Estimates, from a fitted model

Q: What is the ML-estimated lattice contribution to the thermal conductivity of LiNb5S8?
A: 15.9 W/(m K).
Ba2LiFe2As2P is characterized by a room-temperature ML-estimated lattice thermal conductivity of 3.20 W/m·K.
In addition, the ML-estimated phonon thermal conductivity of K2Te2Pd is 1.4 W m⁻¹ K⁻¹.